Estimates for ideal, clean interfaces

film of YCu5(0001) [P6/mmm] on CoSi2(111) [Fm-3m] by surrogate r²SCAN+rVV10 => work of separation 3.21 J m-2
film of Nb2B3(010) [Cmcm] on TiRe(110) [Pm-3m] by surrogate r²SCAN+rVV10 => work of separation 4.63 J m-2
film of MoSi2(101) [I4/mmm] on InGaN2(010) [Pmc21] [wurtzite (10-10)] by surrogate r²SCAN+rVV10 (remark: this method failed a lab check: work of separation) => work of separation 2.55 J m-2
film of HfSiS(001) [P4/nmm] on Th3N4(0001) [R-3m] by surrogate r²SCAN+rVV10 (remark: this method failed a lab check: work of separation) => work of separation 0.71 J m-2
film of HoS(100) [Fm-3m] on SrMoO4(001) [I41/a] by surrogate r²SCAN+rVV10 (remark: this method failed a lab check: work of separation) => work of separation 1.39 J m-2
film of ScPdSb(110) [F-43m] on RbSmO2(10-14) [R-3m] by surrogate r²SCAN+rVV10 => work of separation 0.98 J m-2
film of RuO2(110) [P42/mnm] on Na4OI2(001) [I4/mmm] by surrogate r²SCAN+rVV10 (remark: this method failed a lab check: work of separation) => work of separation 0.58 J m-2
film of Ba2PbO4(112) [I4/mmm] on SrO(100) [Fm-3m] by surrogate r²SCAN+rVV10 => work of separation 0.66 J m-2
film of Zn(0001) [P63/mmc] on TaP(103) [I41md] by surrogate r²SCAN+rVV10 => work of separation 1.38 J m-2
film of Pt2Ge(11-21) [P-62m] on Rb2Se(111) [Fm-3m] by surrogate r²SCAN+rVV10 (remark: this method failed a lab check: work of separation) => work of separation 0.56 J m-2
Ir(111) on a calcium hexaboride-type LaB6(111) substrate by surrogate r²SCAN+rVV10 (remark: this method has passed no lab check, and failed one on pairs that react) => work of separation 3.33 J m-2
Fm-3m NdSe(100) on P-3m1 Ba5Nb4O15(0001) by surrogate r²SCAN+rVV10 (remark: this method failed a lab check: work of separation) => work of separation 0.98 J m-2